Neural-network predictions for real and hypothetical materials (not first-principles results):

ML-DFT-r2SCAN run on Ga (space group I4/mmm), dilute limit of P doping finished: solution energy relative to the elemental solute = 0.7 eV
ML-r²SCAN+rVV10 run on Sb (space group Cmce), dilute Ge solute finished: solution energy relative to the elemental solute = 0.3 eV
ML-r²SCAN+rVV10 run on Bi (space group R-3m), dilute limit of Y doping finished: solution energy relative to the elemental solute = -0.8 eV
ML-DFT-r2SCAN run on A15 Cr, dilute limit of Ga doping finished: solution energy relative to the elemental solute = 0.0 eV
ML-r²SCAN+rVV10 run on C (space group P63/mmc), dilute Fe solute finished: solution energy relative to the elemental solute = 5.3 eV
ML-DFT-r2SCAN run on omega-phase Ti, dilute limit of Mg doping finished: solution energy relative to the elemental solute = 0.7 eV
ML-DFT-r2SCAN run on Fe (space group Fm-3m), dilute limit of W doping finished: solution energy relative to the elemental solute = 0.4 eV
ML-DFT-r2SCAN run on Y (space group P63/mmc), dilute limit of Sn doping finished: solution energy relative to the elemental solute = -1.7 eV
ML-DFT-r2SCAN run on Sn (space group Fd-3m), dilute Nb solute finished: solution energy relative to the elemental solute = 2.8 eV
ML-DFT-r2SCAN run on fcc Ge, dilute limit of Sr doping finished: solution energy relative to the elemental solute = 1.1 eV
ML-DFT-r2SCAN run on W (space group Pm-3n), dilute limit of Ga doping finished: solution energy relative to the elemental solute = 0.5 eV
ML-DFT-r2SCAN run on Au (space group Fm-3m), dilute limit of Rh doping finished: solution energy relative to the elemental solute = 0.5 eV
ML-DFT-r2SCAN run on Ir (space group Fm-3m), dilute limit of W doping finished: solution energy relative to the elemental solute = -1.2 eV
ML-DFT-r2SCAN run on Rh (space group P63/mmc), dilute limit of Sb doping finished: solution energy relative to the elemental solute = -0.4 eV
ML-DFT-r2SCAN run on Zr (space group P6/mmm), dilute limit of Ag doping finished: solution energy relative to the elemental solute = 0.3 eV
ML-DFT-r2SCAN run on bcc Pt, dilute limit of Te doping finished: solution energy relative to the elemental solute = 0.6 eV
ML-DFT-r2SCAN run on Mn (space group P4132), dilute Sr solute finished: solution energy relative to the elemental solute = 3.0 eV